K3Ir4P4(111) slab [I4/mmm] by ML-r²SCAN+rVV10 -> surface formation energy 0.82 J/m^2
Sc4SeN(0001) slab [P-3m1] by ML-r2SCAN meta-GGA -> surface formation energy 1.15 J/m^2
PtRhW6C4(11-1) slab [Pm] by ML-DFT (PBEsol) -> surface formation energy 3.17 J/m^2
FeRu2(40-1) slab [C2/m] by ML-r2SCAN meta-GGA -> surface formation energy 2.61 J/m^2
RhFe3(110) slab [Fm-3m] by ML-r2SCAN meta-GGA -> surface formation energy 2.38 J/m^2
Sr2CrSbO6(001) slab [P2_1/c] by ML-r²SCAN+U -> surface formation energy 1.40 J/m^2
Nb3Cu [Pm-3n], (100) surface by ML-r2SCAN meta-GGA -> surface formation energy 2.34 J/m^2
InAl23(211) slab [Pm-3n] by ML-r2SCAN meta-GGA -> surface formation energy 0.88 J/m^2
LiNb2NS2 [P3m1], (0001) surface by ML-r2SCAN meta-GGA -> surface formation energy 0.61 J/m^2
MgHfTeS6 [P42nm], (100) surface by ML-r2SCAN meta-GGA -> surface formation energy 0.28 J/m^2
FeCo4Ga5(110) slab [P4/mmm] by ML-r2SCAN meta-GGA -> surface formation energy 1.58 J/m^2
RbZnAuS2(112) slab [Cmme] by ML-r2SCAN meta-GGA -> surface formation energy 0.32 J/m^2
Tc3Fe2Si3(21-30) slab [P6_3/mcm] by ML-r2SCAN meta-GGA -> surface formation energy 2.47 J/m^2
Ca4Cu3Al(11-1) slab [Cm] by ML-r2SCAN meta-GGA -> surface formation energy 0.63 J/m^2
Sr23O22(O2)2(100) slab [Pmmm] by ML-r2SCAN meta-GGA -> surface formation energy 0.58 J/m^2
zirconium monoboride(010) slab [Pnma] by ML-DFT-LDA -> surface formation energy 2.65 J/m^2
CaCo2SiP(110) slab [I4mm] by ML-r2SCAN meta-GGA -> surface formation energy 1.50 J/m^2
lithium perrhenate(112) slab [I4_1cd] by ML-r2SCAN meta-GGA -> surface formation energy 0.21 J/m^2
K3BaY6Te12(2-1-13) slab [R3] by ML-r²SCAN+rVV10 -> surface formation energy 0.45 J/m^2
FeRhPt2(210) slab [P4/mmm] by ML-r2SCAN meta-GGA -> surface formation energy 2.28 J/m^2
VMo5Rh6(103) slab [Immm] by ML-r²SCAN+rVV10 -> surface formation energy 3.21 J/m^2
Mn3FeTe4(01-13) slab [P-3m1] by ML-r2SCAN meta-GGA -> surface formation energy 0.35 J/m^2
Ca7Ni3Pt5(310) slab [I4/mcm] by ML-r2SCAN meta-GGA -> surface formation energy 0.99 J/m^2
CsW2O6(011) slab [Cmmm] by ML-r2SCAN meta-GGA -> surface formation energy 0.55 J/m^2